Output of a DFT surrogate for real and hypothetical materials (not calculations).

[ML-r2SCAN+rVV10] Lu4BiO2 (R-3m), (11-20) surface: work function = 3.17 eV
[ML-DFT (r2SCAN)] AgPu (0 1 0) surface (Cmcm): work function = 3.01 eV